Estimates for ideal, clean interfaces

Formula & Functional & Remark & Work of separation [J m⁻²] \\
\hline
cubic Nb3Ge (110)/monoclinic Zn3Mo2O9 (001) interface & estimated r2SCAN+rVV10 & this method failed a lab check: work of separation & 2.4 \\
hexagonal Dy (0001)/6H SiC (10-10) interface & estimated r2SCAN+rVV10 & this method failed a lab check: work of separation & 4.13 \\
Pnma HfSi(210) on Pnma NiGe(001) & estimated r2SCAN+rVV10 & - & 2.93 \\
ilmenite-structured MgTiO3 (0001) with a Ti (0001) overlayer & estimated r2SCAN+rVV10 & this method failed a lab check: a work of adhesion's change between two substrates & 2.53 \\
tetragonal YVO4 (100)/hexagonal ZnO (10-10) interface & estimated r2SCAN+rVV10 & - & 0.73 \\
hexagonal MoP (10-10)/rhombohedral Bi (0001) interface & estimated r2SCAN+rVV10 & - & 0.79 \\
P63/mmc Zr(0001) on Immm Nb3B4(001) & estimated r2SCAN+rVV10 & - & 4.29 \\
hexagonal AlB2 (10-11)/monoclinic TaAs2 (20-1) interface & estimated r2SCAN+rVV10 & - & 1.91 \\